Surrogate-model predictions

Formula, Functional, Remark, Work of separation [J/m²]
cubic ScSe (100) on a hexagonal Pt2Si3 (10-10) substrate, estimated r2SCAN+rVV10, -, 1.69
hexagonal Ti2AlC (0001) on a tetragonal MnPt (001) substrate, estimated r2SCAN+rVV10, -, 4.12
Co (0001)–PtSi (210) (MnP structure) interface, estimated r2SCAN+rVV10, "this method has passed no lab check, and failed one on pairs that react", 2.89
Pm-3m YPd3(100) on Pnma SrCaGe(001), estimated r2SCAN+rVV10, this method failed a lab check: work of separation, 2.33